Surrogate-model predictions

estimated HSE06 predicts that the nearest-neighbour pair of Mg substituting for Ga and one Cu atom in an interstitial position in monoclinic Ga2O3 has a fixed-charge binding energy for Mg_Ga(-1) + Cu_i(+1) → Mg_Ga–Cu_i(0) of 0.67 eV.
surrogate HSE06 gives As on O's site next to a vacancy of Hf in monoclinic HfO2 a binding energy associated with As_O(+2) + v_Hf(-4) → As_O–v_Hf(-2) of 4.6 eV.
surrogate HSE06 predicts that one Fe atom in place of a host Si atom and C at a site normally held by Si on neighbouring sites in α-quartz SiO2 in P3221 has a binding energy for all-neutral constituents of 0.69 eV.
ML-estimated HSE06 predicts that one N atom in place of a host Si atom next to As on the C sublattice in 4H-SiC has a Fermi-level-dependent binding energy at the valence band's top of 0.41 eV.